{"compound": "Cs₂F₃HfO₉Ta₃", "space_group": "P2₁3, No. 198", "method": "ML-r2SCAN+SOC", "CB spin splitting [meV]": 14.0}
{"compound": "GaNSc₂Ti", "space_group": "P4/mmm, No. 123", "method": "ML-r2SCAN meta-GGA", "elastic stiffness constant C66 [GPa]": 80.3}
{"compound": "Ag₄Ir₂Pd₃", "space_group": "C2/m, No. 12", "method": "ML-r2SCAN meta-GGA", "reflectivity at the dip [%]": 59.0}
{"compound": "OsPd₂S₂Ta₂", "space_group": "Pmm2, No. 25", "method": "ML-r2SCAN meta-GGA", "imaginary dielectric function ε_2(633 nm)": 17.4}